Surrogate-model predictions

With surrogate r2SCAN+rVV10, we obtain for Sc(0001) bonded to delafossite-structured PtCoO2(11−20) (remark: this method has passed no lab check, and failed one on pairs that react) a separation work of 5.06 J/m^2. Calculations on FeNi(100) (P4/mmm) deposited on BiVO4(010) (C2/c) with surrogate r2SCAN+rVV10 (remark: this method failed a lab check: work of separation) yield an ideal work of separation (W_sep) of 2.06 J/m^2.